1. Mg2 Mn2 O9 Ta2 (P-3c1, #165), absolute temperature 300 K: ML-r2SCAN+U frequency below which heat is carried (50%) 58.4 cm-1
2. Hf8 Mn3 O28 Sr4 Ti1 (P-1, #2), absolute temperature 300 K: ML-r²SCAN frequency below which heat is carried (50%) 52.6 cm-1
3. Ni6 O15 Pa2 Sb2 (Pna21, #33), absolute temperature 300 K: ML-r²SCAN frequency below which heat is carried (50%) 47.8 cm-1
4. Ti4Zn2PdPtO12 (P42/nnm), at 300 K: ML-r²SCAN frequency below which heat is carried (50%) 57.2 cm-1
5. Rb1 Se1 Te1 Y1 (Cmm2, #35), absolute temperature 300 K: ML-r2SCAN+rVV10 frequency below which heat is carried (50%) 40.2 cm-1
6. Tb6Cu3Ge12BiTe36O2 (P3m1), at 300 K: ML-r²SCAN frequency below which heat is carried (50%) 21.7 cm-1
7. Al4BiSb3 (R3m), at 300 K: ML-r2SCAN+rVV10 frequency below which heat is carried (50%) 49.6 cm-1
8. Mg2 S15 Si5 Zn3 (P-3, #147), absolute temperature 300 K: ML-r2SCAN+rVV10 frequency below which heat is carried (50%) 40.3 cm-1